Machine-learning estimates, not calculations

When cubic CaF₂ (111) with a rhombohedral Ni₃C (11-23) overlayer is calculated with ML-predicted r2SCAN+rVV10 (remark: this method failed a lab check: work of separation), the work of separation is 0.6 J/m^2.
We ran ML-predicted r2SCAN+rVV10 on tetragonal Sr₂ZnN₂ (001) with a cubic HfRu (111) overlayer (remark: this method failed a lab check: work of separation) and found that its work of separation is 2.2 J/m^2.